Machine-learning estimates, not calculations

Co$_{2}$Si (100)/SrWO$_{4}$ (112) junction by surrogate r2SCAN+rVV10 (remark: this method failed a lab check: work of separation) → separation work 1.38 J/m²
Cs$_{2}$TeCl$_{6}$ (110)/As$_{2}$Te$_{3}$ (001) junction by surrogate r2SCAN+rVV10 → separation work 0.22 J/m²
CuSe$_{2}$ (101)/GaP (100) junction by surrogate r2SCAN+rVV10 (remark: this method failed a lab check: work of separation) → separation work 0.78 J/m²
cubic CuI (110)/rhombohedral Al$_{2}$O$_{3}$ (0001) junction by surrogate r2SCAN+rVV10 → separation work 0.36 J/m²
V$_{5}$Si$_{3}$ (100)/Cu (100) junction by surrogate r2SCAN+rVV10 → separation work 3.61 J/m²
YTaO$_{4}$ ($\bar{1}$11) (M′-fergusonite structure) with a Cr (110) overlayer by surrogate r2SCAN+rVV10 (remark: this method failed a lab check: a work of adhesion's change between two substrates) → ideal work of separation (W$_{sep}$) 1.69 J/m²
Rh(001) on PtSi(011) (MnP structure) by surrogate r2SCAN+rVV10 (remark: this method has passed no lab check, and failed one on pairs that react) → ideal work of separation (W$_{sep}$) 4.25 J/m²
Cr$_{3}$Si (100)/hexagonal NbN (10$\bar{1}$2) junction by surrogate r2SCAN+rVV10 → separation work 4.1 J/m²